A fitted model's guesses for materials that may not exist (not calculations).

Within ML-HSE06 with spin–orbit coupling, the AlAs1−xSbx (x = 0.3125)/AlxGa1−xAs (x = 0.5) heterojunction, coherently strained to (001)-oriented GaAs (remark: this method failed a lab check) is found to have a hole barrier from the first layer into the second of 0.34 eV.
Within ML-HSE06 with spin–orbit coupling, In0.5625Ga0.4375As/Al0.5625Ga0.4375As0.375Sb0.625 on InP(001) (remark: this method failed a lab check) is found to have a hole barrier from the first layer into the second of -0.28 eV.